Estimated by a model fitted to DFT

According to surrogate HSE06, the Cu-on-Zn substitution directly beside Nb substituting for Zn in B4 ZnO (remark: shallow levels aren't counted) has a +1/0 level relative to the VBM of 2.44 eV. According to ML-HSE06, interstitial Ni beside an extra, interstitial K atom in β-Ga2O3 has a Fermi-level-dependent binding energy at mid-gap of -0.64 eV. According to estimated HSE06, a nearest-neighbor pair of a Sc_Hf substitution and P at an O site in polar orthorhombic HfO2 (remark: shallow levels aren't counted) has a +6/+4 thermodynamic level below the CBM of 4.53 eV. According to ML-HSE06, a complex of a single Hf atom replacing Si and the Cd-on-Si substitution at nearest-neighbour separation in alpha-quartz SiO2 in P3221 has a binding energy (positive if they attract) (Fermi level at the valence band's top) of 0.55 eV. At the ML-estimated HSE06 level, the nearest-neighbour pair of the Zr-on-Al substitution and the Si_Al substitutional defect in theta-Al2O3 shows a binding energy (positive if they attract) (Si_Al(+1) + Zr_Al(+1) → Si_Al–Zr_Al(+2)) of -0.41 eV. According to ML-estimated HSE06, the Ba_Ga-H_i complex in wurtzite GaN (remark: shallow levels aren't counted) has a ε(+1/0) − E_V of 0.54 eV. At the ML-predicted HSE06 level, a complex of aluminum at a carbon site and chlorine at a carbon site in 4H-SiC in P63mc (remark: shallow levels aren't counted) shows a transition level above valence band (+1/0) of 2.5 eV. According to ML-estimated HSE06, the 1NN complex of the Si-on-Al substitution with a single Co interstitial in wurtzite AlN has a binding energy of the +2 complex of -0.6 eV.